{"formula": "K2AlPSe", "sg": "Pbam, orthorhombic", "xc": "ML-HSE06+D3", "estimated E_g^dir [eV]": 2.6}
{"formula": "Cs2NaInCl4", "sg": "P2/m", "xc": "ML-r2SCAN+rVV10", "estimated E_g^dir [eV]": 3.2}
{"formula": "InPF6", "sg": "R-3, rhombohedral", "xc": "ML-HSE06", "estimated E_g^dir [eV]": 5.8}
{"formula": "Zn3WN4", "sg": "C2/c, monoclinic", "xc": "ML-HSE06", "estimated E_g^dir [eV]": 3.6}
{"formula": "CsCa2ReN4", "sg": "P21/m, monoclinic", "xc": "ML-HSE06", "estimated E_g^dir [eV]": 3.4}
{"formula": "Sr3SeO4Cl2", "sg": "Amm2", "xc": "ML-HSE06", "estimated E_g^dir [eV]": 5.6}
{"formula": "K4MnNb2Te8", "sg": "P-1, triclinic", "xc": "ML-r2SCAN+rVV10", "estimated E_g^dir [eV]": 0.9}
{"formula": "Mg2CdTe3", "sg": "Cc, monoclinic", "xc": "ML-r2SCAN+rVV10", "estimated E_g^dir [eV]": 2.4}
{"formula": "SmPS4", "sg": "I41/acd, tetragonal", "xc": "ML-r2SCAN", "remark": "4f levels left out", "estimated E_g^dir [eV]": 2.7}
{"formula": "RbMgSbTe3", "sg": "Cmcm, orthorhombic", "xc": "ML-HSE06", "estimated E_g^dir [eV]": 1.2}
{"formula": "C17H16O", "sg": "P21, monoclinic", "xc": "ML-r2SCAN+rVV10", "estimated E_g^dir [eV]": 3.1}
{"formula": "Y6Tm8Sc4Se27", "sg": "P-1, triclinic", "xc": "ML-HSE06", "remark": "4f levels left out", "estimated E_g^dir [eV]": 2.4}
{"formula": "CsTlSn2I6", "sg": "R-3", "xc": "ML-r2SCAN+rVV10", "estimated E_g^dir [eV]": 2.2}
{"formula": "Cs2MnP2Se6", "sg": "P21/c", "xc": "ML-HSE06", "estimated E_g^dir [eV]": 2.8}
{"formula": "Hg3Co2H12", "sg": "C2, monoclinic", "xc": "ML-HSE06", "estimated E_g^dir [eV]": 3.0}
{"formula": "CaMg7Zn8Si16As32", "sg": "I-4, tetragonal", "xc": "ML-r2SCAN+rVV10", "estimated E_g^dir [eV]": 1.3}